Estimated by a model fitted to DFT

Calculations on L10 NbIr(110) on fcc Pb(111) with surrogate r²SCAN+rVV10 yield an ideal work of separation of 2.52 J/m².
With surrogate r²SCAN+rVV10, we obtain for orthorhombic MoP2(111) on hexagonal Si3N4(10-10) (remark: this method failed a lab check: work of separation) an ideal work of separation of 2.32 J/m².
With surrogate r²SCAN+rVV10, we obtain for NiAs-type RhTe(10-10) on cubic PtAl(110) an ideal work of separation of 2.06 J/m².
Calculations on Pbam Ti9Se2(010) on P-3m1 Ge2As2Te5(0001) with surrogate r²SCAN+rVV10 (remark: this method failed a lab check: work of separation) yield an ideal work of separation of 1.29 J/m².
With surrogate r²SCAN+rVV10, we obtain for the Ir(111)–SnO(001) interface (remark: this method failed a lab check: a work of adhesion's change between two substrates) an ideal work of separation of 1.91 J/m².
Calculations on P-6m2 LiPd(10-10) on P4/mmm NbIr(110) with surrogate r²SCAN+rVV10 yield an ideal work of separation of 4.05 J/m².
Calculations on cubic ScNiSb(110) on chalcopyrite CuInTe2(110) with surrogate r²SCAN+rVV10 yield an ideal work of separation of 1.76 J/m².
With surrogate r²SCAN+rVV10, we obtain for cubic Ni3Ge(111) on fcc Ag(111) an ideal work of separation of 2.61 J/m².